Approximate values: calculated results with some random noise added.

This section concerns a carbon divacancy in zinc-blende silicon carbide, whose binding energy Eb (neutral defects, isolated defects minus complex) in approximate HSE06 is 1.1 eV.
Within approximate HSE06, the binding energy Eb (neutral defects, isolated defects minus complex) for a pair made of a P substitutional on Si and a Mg substitutional on Si in 4H-silicon carbide comes to 3.2 eV.
Note that the approximate HSE06 binding energy Eb (neutral defects, isolated defects minus complex) for Be on Ga's site next to interstitial Li in zinc-blende GaAs (F-43m) is 1.67 eV.
Estimated binding energy Eb (neutral defects, isolated defects minus complex) for Mo on In's site next to N on O's site in bixbyite In2O3 (Ia-3) (approximate HSE06): 2.4 eV.
Approximate HSE06 puts the binding energy Eb (neutral defects, isolated defects minus complex) for a pair made of interstitial O and a Ti substitutional on Ga in beta-gallium(III) oxide (No. 12) at about 0.75 eV.
The approximate HSE06 data give the binding energy Eb (neutral defects, isolated defects minus complex) for a pair made of H in an interstitial position and a P substitutional on N in gallium nitride as about 0.12 eV.
